Output of a DFT surrogate (not calculations):

ML-r²SCAN+U shifted to the HSE06 gap run on SrPa2FeBi2O10 (P1) finished: coefficient of direct absorption for 589 nm light = 0.0 per μm
ML-r²SCAN shifted to the HSE06 gap run on LaAl3O6 (No. 65) finished: coefficient of direct absorption for 589 nm light = 0.0 per μm